Machine-learning estimates, not calculations

crystal  method  remark  work of separation W_sep [J/m^2]
hexagonal Nb₂AlC(0001)/cubic Cs₂SnCl₆(111) interface  surrogate r²SCAN+rVV10  this method failed a lab check: work of separation  1.94
hexagonal AuSn(101̄1)/trigonal BeF₂(101̄1) interface  surrogate r²SCAN+rVV10  this method failed a lab check: work of separation  0.49
D022 NbGa₃(112)/cubic BaF₂(111) interface  surrogate r²SCAN+rVV10  this method failed a lab check: work of separation  0.67
cubic LiZn(110)/tetragonal Ta₂Se(001) interface  surrogate r²SCAN+rVV10  -  0.77
V(110) on top of C-terminated tungsten carbide-type WC(0001)  surrogate r²SCAN+rVV10  this method has passed no lab check, and failed one on pairs that react  9.37
hexagonal Cd(0001)/cubic PdCu₃(111) interface  surrogate r²SCAN+rVV10  -  2.26
cubic ScAl₃(111)/antifluorite K₂S(111) interface  surrogate r²SCAN+rVV10  this method failed a lab check: work of separation  0.37
cubic YZn(110)/spinel ZnRh₂O₄(110) interface  surrogate r²SCAN+rVV10  this method failed a lab check: work of separation  4.62
La(111) on top of wolframite-type ZnWO₄(010)  surrogate r²SCAN+rVV10  this method failed a lab check: a work of adhesion's change between two substrates  1.84
hexagonal YCu₅(0001)/orthorhombic CsCuO(010) interface  surrogate r²SCAN+rVV10  this method failed a lab check: work of separation  0.47
Fd-3m Ti2C(100) on Pm-3m TiIr3(100)  surrogate r²SCAN+rVV10  -  4.94
I4/mmm VNi3(101) on P6222 NbSi2(10-10)  surrogate r²SCAN+rVV10  -  5.02
hexagonal Nb₂GaC(0001)/trigonal Sm₂O₂S(0001) interface  surrogate r²SCAN+rVV10  this method failed a lab check: work of separation  2.56
pyrite-type CuS₂(100)/tetragonal CaMoO₄(001) interface  surrogate r²SCAN+rVV10  this method failed a lab check: work of separation  0.29
cubic YbHg(110)/hexagonal YGa₂(0001) interface  surrogate r²SCAN+rVV10  -  2.15
cubic ScPt₃(111)/cubic V₃Ge(111) interface  surrogate r²SCAN+rVV10  -  4.15
hexagonal BaAgP(101̄0)/cubic Si(100) interface  surrogate r²SCAN+rVV10  -  1.65
tetragonal PdHg(101)/monoclinic PbTi₃O₇(001) interface  surrogate r²SCAN+rVV10  this method failed a lab check: work of separation  0.68
fcc Pt(111)/tetragonal LaCuOS(001) interface  surrogate r²SCAN+rVV10  this method failed a lab check: work of separation  1.95
P21/m MoTe2(001) on Pmn21 AgCd2GaS4(100)  surrogate r²SCAN+rVV10  this method failed a lab check: work of separation  0.32
cubic BeSe(100)/hexagonal CdSe(112̄0) interface  surrogate r²SCAN+rVV10  -  0.87
hexagonal VB₂(101̄2)/cubic V₃Ge(100) interface  surrogate r²SCAN+rVV10  -  4.28
Pm-3m ScPt3(100) on Pm-3m SrTiO3(110)  surrogate r²SCAN+rVV10  this method failed a lab check: work of separation  1.75
perovskite KMgH₃(100)/tetragonal ZnSiAs₂(100) interface  surrogate r²SCAN+rVV10  -  0.95
γ′-Cu₃Al(100)/C40 NbGe₂(0001) interface  surrogate r²SCAN+rVV10  -  3.01
F-43m ZnS(110) on Pn-3m Ag2O(110)  surrogate r²SCAN+rVV10  -  1.14
fcc Au(100)/orthorhombic LaOS(111) interface  surrogate r²SCAN+rVV10  this method failed a lab check: work of separation  0.86
C2/m CoGe(100) on R-3m B6As(10-11)  surrogate r²SCAN+rVV10  this method failed a lab check: work of separation  2.54
P6/mmm ScB2(0001) on P6222 NbGe2(0001)  surrogate r²SCAN+rVV10  -  4.1
NiAs-type RhTe(101̄0)/cubic K₂SiF₆(110) interface  surrogate r²SCAN+rVV10  this method failed a lab check: work of separation  0.21
bcc Na(110)/ε-ZnO₂H₂(001) interface  surrogate r²SCAN+rVV10  this method failed a lab check: work of separation  0.95
orthorhombic Ca₂SiO₄(010)/orthorhombic NaAlF₄(010) interface  surrogate r²SCAN+rVV10  -  0.72